* Ta2RuPtSn2 [I-42d]: ML-DFT (r2SCAN) longitudinal e_max 1.0 C m⁻²
* Ti2Pt2AlSb [I-42d]: ML-DFT (r2SCAN) total magnetic moment per atom 0.00 Bohr magnetons per atom
* Ga2SeS2 [C2/m]: ML-r2SCAN+rVV10 total magnetic moment per atom 0.00 Bohr magnetons per atom
* Al2CoSc2N5 [C2/m]: ML-DFT (r2SCAN) maximum magnetic moment on an individual atom 1.7 μB
* Ca2VO4Cl [Pbcm]: ML-r2SCAN+U phonon contribution to the Helmholtz free energy (T = 50 K) 62 meV/atom
* Y12Ni6Ag [Im-3]: ML-DFT (r2SCAN) magnetic transition temperature (MFA) 10 K
* CPtGa [P-62m]: ML-DFT (r2SCAN) interband imaginary permittivity ε″ at 1.25 eV 16
* Sr6IrN [C2/m]: ML-DFT (r2SCAN) reflectivity (550 nm) 38 %
* InCu9Sn4Sb3Ru3 [F-43m]: ML-DFT (r2SCAN) reflectivity (650 nm) 58 %
* Sc2HfTiS4 [P2/m]: ML-DFT (r2SCAN) lowest plasmon frequency 12 eV
* Zn3WN4 [I-42m]: ML-hybrid DFT (HSE06) birefringence 0.03
* Cs2NaRhF6 [C2/m]: ML-r2SCAN+U highest lattice vibrational frequency 559 cm-1
* Ni4Mo5O15 [P-1]: ML-r2SCAN+U density 6.1 g/cm³
* ScTa2Si6Ni10 [P-6m2]: ML-DFT (r2SCAN) DOS(EF) 0.52 per eV per atom
* Hg10H12Cl2O4 [P21/c]: ML-r2SCAN+rVV10 effective electron mass in the c direction 0.5 m_0
* Sr8Ca2P [C2/m]: ML-DFT (r2SCAN) modulus of hydrostatic compression 12 GPa
* LaCaO3 [C2/c]: ML-DFT (r2SCAN) frequency of the strongest IR mode 233 cm-1
* Ni3MnFe2O8 [P2_1], at 300 K: ML-r2SCAN+U phonon frequency below which 90% of the heat is carried 161 cm-1
* Ba3Zn9PbO14 [Im-3m], at 300 K: ML-DFT (r2SCAN) four-phonon share of heat-carrying phonon scattering in per cent 10
* chromium diphosphide [C2/c]: ML-DFT (r2SCAN) C66 113 GPa
* LiMgMn2PbF9 [P1]: ML-hybrid DFT (HSE06) predicted band gap with SOC 4.7 eV
* C9H8ClCoN3O3 [Cc]: ML-r2SCAN+rVV10 shifted to the HSE06 gap Abbe coefficient 24
* Sn3WC4 [Pnma]: ML-hybrid DFT (HSE06) predicted band gap with SOC 0.0 eV
* KTlAl2Cl8 [R-3]: ML-r2SCAN+rVV10 effective electron mass in the c direction 1.8 m_0